At the ML-r2SCAN+rVV10 level, triclinic B32H28Ag2F2N2O4 (P-1) shows a hole mass of 10.3 m_e.